Estimated by a model fitted to DFT

estimated r2SCAN+rVV10 predicts that ZrMo2O8 (001) covered by trigonal Si3N4 (10-10) has a work of separation W_sep of 1.43 J m⁻².
estimated r2SCAN+rVV10 predicts that P6/mmm LaGa2(10-11) on P-3m1 PdTe2(0001) has a work of separation W_sep of 1.41 J m⁻².
estimated r2SCAN+rVV10 predicts that CuPd (110) on a Ti2N (111) (anti-rutile structure) substrate (remark: this method has passed no lab check, and failed one on pairs that react) has a work of separation W_sep of 3.31 J m⁻².
estimated r2SCAN+rVV10 predicts that Mo2N (001) covered by Na (110) has a work of separation W_sep of 1.18 J m⁻².
estimated r2SCAN+rVV10 predicts that HoS (100) covered by Ta2Se (001) has a work of separation W_sep of 0.82 J m⁻².
estimated r2SCAN+rVV10 gives KZnF3 (100) covered by CuScO2 (11-20) a work of separation W_sep of 1.29 J m⁻².
estimated r2SCAN+rVV10 predicts that P6/mmm HfB2(0001) on Pmc21 AlGaN2(100) [wurtzite (11-20)] (remark: this method failed a lab check: work of separation) has a work of separation W_sep of 3.68 J m⁻².
estimated r2SCAN+rVV10 predicts that Fm-3m LaMg3(110) on I-42d ZnSnSb2(110) (remark: this method failed a lab check: work of separation) has a work of separation W_sep of 1.64 J m⁻².
estimated r2SCAN+rVV10 gives HfSiO4 (110) covered by Ti2O3 (11-20) (remark: this method failed a lab check: work of separation) a work of separation W_sep of 1.78 J m⁻².
estimated r2SCAN+rVV10 predicts that I41md TaAs(103) on R-3m PtCoO2(01-12) has a work of separation W_sep of 1.59 J m⁻².
estimated r2SCAN+rVV10 predicts that Y2C (0001) covered by Pm (0001) has a work of separation W_sep of 2 J m⁻².
estimated r2SCAN+rVV10 predicts that Hf3AlN (001) covered by tetragonal MoO2 (101) has a work of separation W_sep of 3.33 J m⁻².
estimated r2SCAN+rVV10 gives AlInN2 (100) [wurtzite (11-20)] covered by Pd (110) (remark: this method failed a lab check: work of separation) a work of separation W_sep of 2.51 J m⁻².
estimated r2SCAN+rVV10 predicts that Fm-3m Mg2Sn(111) on R-3 BaSnF6(11-20) has a work of separation W_sep of 0.66 J m⁻².
estimated r2SCAN+rVV10 gives LaMg3 (110) covered by Yb3Si5 (10-11) a work of separation W_sep of 1.84 J m⁻².
estimated r2SCAN+rVV10 gives Pt (111) on a MgSiN2 (100) (β-NaFeO2 structure) substrate (remark: this method failed its lab check) a work of separation W_sep of 2.5 J m⁻².
estimated r2SCAN+rVV10 gives Cmcm ScSi(010) on F-43m TbNiSb(110) (remark: this method failed a lab check: work of separation) a work of separation W_sep of 2.08 J m⁻².
estimated r2SCAN+rVV10 predicts that Pr2O2S (01-11) covered by TaSi2 (10-10) (remark: this method failed a lab check: work of separation) has a work of separation W_sep of 1.54 J m⁻².
estimated r2SCAN+rVV10 gives Fe3Al (100) covered by ZrGe (001) a work of separation W_sep of 3.41 J m⁻².
estimated r2SCAN+rVV10 gives BeS (110) covered by YZn (111) (remark: this method failed a lab check: work of separation) a work of separation W_sep of 0.94 J m⁻².
estimated r2SCAN+rVV10 predicts that PtIn2 (111) covered by NbC (100) has a work of separation W_sep of 1.39 J m⁻².
estimated r2SCAN+rVV10 predicts that Ge3N4 (10-10) covered by AgAlS2 (101) has a work of separation W_sep of 1.68 J m⁻².
estimated r2SCAN+rVV10 predicts that I4/mmm ZrAl3(001) on R-3m RbLuSe2(10-11) (remark: this method failed a lab check: work of separation) has a work of separation W_sep of 0.4 J m⁻².
estimated r2SCAN+rVV10 gives Li (110) covered by YSe (100) a work of separation W_sep of 0.72 J m⁻².
estimated r2SCAN+rVV10 gives InSe (0001) (P6_3/mmc) covered by Pa (101) (remark: this method failed a lab check: work of separation) a work of separation W_sep of 2.16 J m⁻².
estimated r2SCAN+rVV10 gives cubic CdS (100) covered by Na (100) (remark: this method failed a lab check: work of separation) a work of separation W_sep of 1.64 J m⁻².
estimated r2SCAN+rVV10 predicts that Pt3Ge (101) covered by YB6 (111) has a work of separation W_sep of 3.44 J m⁻².
estimated r2SCAN+rVV10 gives Ba2PdF6 (100) covered by Ca (100) (remark: this method failed a lab check: work of separation) a work of separation W_sep of 2.93 J m⁻².
estimated r2SCAN+rVV10 gives Pm-3m TmIn3(100) on Fm-3m BaS(100) (remark: this method failed a lab check: work of separation) a work of separation W_sep of 1.06 J m⁻².
estimated r2SCAN+rVV10 predicts that AgAlO2 (10-10) covered by IrSi (010) (remark: this method failed a lab check: work of separation) has a work of separation W_sep of 2.6 J m⁻².
estimated r2SCAN+rVV10 gives Ru (0001) on a CaSnO3 (001) (orthorhombic perovskite structure) substrate (remark: this method failed a lab check: a work of adhesion's change between two substrates) a work of separation W_sep of 2.29 J m⁻².
estimated r2SCAN+rVV10 gives I4/mcm Co2B(101) on R-3m Ba2NF(01-12) (remark: this method failed a lab check: work of separation) a work of separation W_sep of 0.8 J m⁻².